Estimates, from a fitted model

Columns: ML-estimated band gap [eV]; ML-estimated Debye temperature θ_D [K]; ML-estimated hardness [GPa]; ML-estimated formation enthalpy [eV atom⁻¹]; ML-estimated thermal conductivity [W/(cm K)]
Ga4S4Se3Tl2 is 2.5, 200, 1.3, -0.76, 0.0073
KF0.98Cl0.02 is 10.2, 330, 0.25, -2.95, 0.056
Ga10Hg3O18 is 3.5, 360, 7.2, -1.88, 0.0477
Sr10Si16(B2O17)3 is 7.4, 570, 8, -3.24, 0.0214
Ba2CdSeO6 [I4/m] is 3.1, 380, 6.7, -2.10, 0.0277
C24F12 is 3.9, 220, 2.3, -0.37, 0.0464
Na6Ge2Se6.94S0.06 is 2.4, 200, 1.3, -0.98, 0.0087
Zn0.31Hg0.69Se is 0.50, 170, 0.69, -0.40, 0.0092
BaSn0.9Cr0.1O3 is 3.1, 490, 9, -2.60, 0.053
Ho4Te7 is 0.40, 210, 1.8, -1.46, 0.100
CaHo2Ti4O12 is 3.3, 570, 10, -3.54, 0.0157
Li3Eu2Ga3Se8 is 2.3, 220, 2.2, -1.37, 0.0141
Cu0.32B2Se2.1S0.9 is 2.3, 260, 4.8, -0.30, 0.0433
La0.995Pr0.005I3 is 3.3, 140, 0.80, -1.77, 0.0069
Cs2NaLu0.9Yb0.1Cl6 is 6.5, 190, 1.0, -2.51, 0.0082
Rb3As3CN4Cl10 is 3.7, 160, 0.66, -0.77, 0.0077
CrBi2I1.84P0.16O11 is 2.5, 240, 2.5, -1.03, 0.0103
K4EuP2S7.7O0.3 is 2.4, 220, 1.5, -1.36, 0.0088
EuTaN2O is 1.4, 420, 13, -2.02, 0.059
BaCr2ZnO5 is 2.2, 430, 9, -2.43, 0.0234
NiAlIn4S8 is 1.6, 280, 3.5, -0.81, 0.0145
K2Mn(PO3)2 is 5.0, 380, 3.1, -2.49, 0.0188
LiRhSe2 is 0.74, 270, 2.5, -0.81, 0.0276
As0.8P0.2 is 0.36, 240, 2.5, 0.00, 0.0469
BeV2S6 is 1.0, 300, 2.7, -0.89, 0.051
Cs2SnI5.82H0.18 is 1.1, 97, 0.67, -1.02, 0.00394
AgGa0.96Sb0.04Se2 is 1.8, 200, 2.0, -0.50, 0.0083
BaTi0.4Mn0.6O3 is 2.3, 440, 7.8, -2.90, 0.0219
Dy4LaSbS9 is 2.0, 280, 3.0, -1.96, 0.0073
Cd0.5Ba2.5SnSb2Se8 is 1.2, 180, 1.3, -1.07, 0.00392
LiIn(TeO3)2 is 4.1, 290, 3.7, -1.52, 0.0159
AgAlGeS4 is 3.1, 270, 3.5, -0.73, 0.0084